Machine-learning estimates, not calculations

- BN, I in interstitial configuration [+1], zinc-blende: ML-estimated r2SCAN migration enthalpy 2.94 eV
- HfSiO4 (I41/amd), Mn(i)(+2), zircon-type: estimated HSE06 long-range migration barrier 0.44 eV